Rough figures, taken from calculations and perturbed at random.

For S for Ge in plane 3 (site 5, with 4 Si as neighbours) at a contact of amorphous Ti0.50(Si,Ge)0.50 on Si0.5Ge0.5, wide sample 1, we find the approximate r2SCAN (VASP, relaxed) Φ<sub>Bn</sub> shift to be about -0.30 eV.
This section concerns substitutional Zn on the Al or Ga site at the Al<sub>0.25</sub>Ga<sub>0.75</sub>N/GaN(0001) heterointerface (impurity sheet density 2.85×10¹⁴ cm⁻²), whose energy of segregation to the interface from within GaN in approximate HSE06 is about 0.05 eV.
The approximate r2SCAN number for the dopant segregation energy (interface minus Si bulk) of Ge on (110) Si with Ga substitution for either Ge or Si at the interface (impurity sheet density 0.8×10¹⁴ cm⁻²) is about -0.48 eV.
System: a F<sub>O</sub>-La<sub>Hf</sub> pair in monoclinic ordered Hf<sub>0.5</sub>Zr<sub>0.5</sub>O<sub>2</sub> (#7, compositionally ordered alloy); functional: approximate PBE0; E(+/0) - E<sub>VBM</sub>: 1.07 eV.
Evaluating the valence band discontinuity ΔE<sub>v</sub> (positive if higher in ZrMo<sub>2</sub>O<sub>8</sub>) for a ZrMo<sub>2</sub>O<sub>8</sub>(001) (C2/c)/CaP(10-10) (P-62m) heterostructure with approximate r2SCAN+rVV10 with HSE06 band edges gives about -4.74 eV.
In the approximate r2SCAN description of a Mg<sub>Zn</sub>-Sn<sub>Ga</sub> pair in monoclinic InGaZnO<sub>4</sub> (#10, compositionally ordered alloy), the binding energy of the complex (positive means attraction) for (Mg<sub>Zn</sub>–Sn<sub>Ga</sub>)<sup>+</sup> from Mg<sub>Zn</sub><sup>0</sup> + Sn<sub>Ga</sub><sup>+</sup> is about 0.14 eV.
Approximate LDA (VASP, on a learned potential's structure, mesh ang: 42) predicts the E<sub>seg</sub> per defect for a Σ17(223) grain boundary in Ir with H in hole 2 and C in hole 3 and N for its roomy atom and P for its tight atom to be -0.91 eV.
When a B<sub>Si</sub>-Hf<sub>Si</sub> pair in alpha-quartz SiO<sub>2</sub> (#154) is treated with approximate HSE06, the acceptor ionization energy (0/-) is 2.0 eV.
Applied to Cd on Ga's site next to a vacancy of Ga in zinc-blende GaP (F-43m) (remark: Cd_Ga–v_Ga can rearrange into a lower defect), approximate HSE06 gives the E(2-/3-) - E<sub>VBM</sub> as 1.53 eV.
The upper-bound migration barrier for 3D percolation obtained with approximate r2SCAN for the titanium–vacancy pair moving on the tin sublattice in rutile SnO<sub>2</sub> (4- charge state) is 3.48 eV.
The approximate HSE06 binding energy of the complex (positive means attraction) for (C<sub>B</sub>–v<sub>N</sub>)<sup>0</sup> from C<sub>B</sub><sup>0</sup> + v<sub>N</sub><sup>0</sup> for a C<sub>B</sub>-v<sub>N</sub> pair in h-BN (remark: C_B–v_N can rearrange into a lower defect) is about 1.90 eV.
Property: valence band discontinuity ΔE<sub>v</sub> (positive if higher in SrSi<sub>6</sub>N<sub>8</sub>); system: a SrSi<sub>6</sub>N<sub>8</sub>(010) (Imm2)/PbO(100) (Pbcm) heterostructure; approximate r2SCAN+rVV10 with HSE06 band edges value: -1.1 eV.
